A fitted model's guesses (not simulated directly):

When a-Si0.38Zr0.28Sc0.24Hf0.1Ox is calculated with ML-r2SCAN with HSE06's shift (remark: a learned potential made the glass; this method failed a lab check), the estimated Tauc gap is 5.6 eV. We ran ML-r2SCAN+rVV10 with HSE06 band edges on the Pt3Sn(111)/rutile-type ZnF2(100) interface and found that its electron barrier is 1.5 eV. When a-Zn–Si–Se (15 at.% Zn, 31 at.% Si and 54 at.% Se) is calculated with ML-r2SCAN+rVV10 (remark: a learned potential made the glass), the Young's modulus is 27 GPa. We ran ML-DFT-r2SCAN on the (101) surface of LiMgH3 (Pnma) and found that its surface energy is 0.5 J/m². We ran ML-r2SCAN+rVV10 with HSE06 band edges on monolayer SnS contacted by Fe(100) (remark: this method failed a lab check) and found that its electron barrier is 0.8 eV. When a (0001) slab of ZrRh4Al3 intermetallic (R-3m) is calculated with ML-DFT-r2SCAN, the surface energy is 1.8 J/m². We ran ML-DFT-r2SCAN on amorphous B36Ta46Hf18 (remark: a learned potential made the glass) and found that its formation energy is -0.2 eV/atom. We ran ML-DFT-r2SCAN on the barium aluminum phosphide Ba3Al2P4 (C2/c) and found that its hole mass is 0.7 m_e. We ran ML-r2SCAN+rVV10 with HSE06 band edges on the Ta(110)/SiC(110) (zinc blende type) interface and found that its electron barrier is 0.5 eV. We ran ML-r2SCAN+rVV10 on SrYAgTe2S (Cmcm) (for T = 300 K) and found that its isotopically pure lattice thermal conductivity is 1.6 W/(m K). We ran ML-DFT-HSE06 on Sr replacing Ag (Sr_Ag) in Ag2CdSiTeSe3 (Cm) (remark: further charges may be stable) and found that its transition level above valence band (+1/0) is 1.2 eV. We ran ML-DFT-r2SCAN on a (010) slab of strontium niobium oxide SrNb2O6 (Pbcn) (from the bulk band edges) and found that its ionization energy is 7.6 eV.